Ba3Ag2Ge8P10Pd (P3m1) by ML-r²SCAN+rVV10 => interband ε2 (1.5 eV) 6
Ca3CdCu3 (C2/m) by ML-r2SCAN meta-GGA => interband ε2 (1.5 eV) 16
Th4Au3P8 (P-4m2) by ML-r2SCAN meta-GGA => interband ε2 (1.5 eV) 14
Pd12AgZr3 (P4/mmm) by ML-r2SCAN meta-GGA => interband ε2 (1.5 eV) 17
Mg2Ti3Pt23 (P6_322) by ML-r2SCAN meta-GGA => interband ε2 (1.5 eV) 43
La9Gd2Lu3ScB3 (Amm2) by ML-r2SCAN meta-GGA => interband ε2 (1.5 eV) 28
Pd6CuSb2 (C2/m) by ML-r2SCAN meta-GGA => interband ε2 (1.5 eV) 16
Mg2Ir2Zn (Immm) by ML-r2SCAN meta-GGA => interband ε2 (1.5 eV) 17
MnPd2Rh (I-4m2) by ML-r2SCAN meta-GGA => interband ε2 (1.5 eV) 36
Pm6TaW3N12 (I4/mmm) by ML-r2SCAN meta-GGA => interband ε2 (1.5 eV) 5.4
LaY4Sb7Te3S (R3m) by ML-r²SCAN+rVV10 => interband ε2 (1.5 eV) 14
AlMn2 (R-3m) by ML-r2SCAN meta-GGA => interband ε2 (1.5 eV) 27
Ca4SiO2 (P2/m) by ML-r2SCAN meta-GGA => interband ε2 (1.5 eV) 5.9
Ca4PdSn3 (Pmm2) by ML-r2SCAN meta-GGA => interband ε2 (1.5 eV) 15
Mn2Ni2Zn3 (C2/m) by ML-r2SCAN meta-GGA => interband ε2 (1.5 eV) 22
Zr3In4C6 (R-3m) by ML-r2SCAN meta-GGA => interband ε2 (1.5 eV) 14
SrAgAl2 (R-3m) by ML-r2SCAN meta-GGA => interband ε2 (1.5 eV) 15
Nb3Al10Cd5 (R3m) by ML-r2SCAN meta-GGA => interband ε2 (1.5 eV) 29
La4ISe3 (Cmmm) by ML-r²SCAN+rVV10 => interband ε2 (1.5 eV) 4.8
BaAuO2 (P6_3/mmc) by ML-r2SCAN meta-GGA => interband ε2 (1.5 eV) 0.7
MnPt5Pd2 (I4/mmm) by ML-r2SCAN meta-GGA => interband ε2 (1.5 eV) 38
TaV5Mn6 (Cmmm) by ML-r2SCAN meta-GGA => interband ε2 (1.5 eV) 22
ErPdSb2 (P4/nmm) by ML-r2SCAN meta-GGA => interband ε2 (1.5 eV) 15
NiPdAl4 (P2_1/c) by ML-r2SCAN meta-GGA => interband ε2 (1.5 eV) 23
Ti2Ru6C (Fm-3m) by ML-r2SCAN meta-GGA => interband ε2 (1.5 eV) 25
Ca2Pd6Al (R-3m) by ML-r2SCAN meta-GGA => interband ε2 (1.5 eV) 24
Dy3Zn6Ga10Mo2 (Imma) by ML-r2SCAN meta-GGA => interband ε2 (1.5 eV) 32
Mn2AlGaCo6Pt6 (P4mm) by ML-r2SCAN meta-GGA => interband ε2 (1.5 eV) 28
MnAgAuAl (F-43m) by ML-r2SCAN meta-GGA => interband ε2 (1.5 eV) 9
Zr2InC (P6_3/mmc) by ML-r2SCAN meta-GGA => interband ε2 (1.5 eV) 19
Sr2In5Ga3 (P-4m2) by ML-r2SCAN meta-GGA => interband ε2 (1.5 eV) 29
RuIr2Sn4 (R-3m) by ML-r2SCAN meta-GGA => interband ε2 (1.5 eV) 20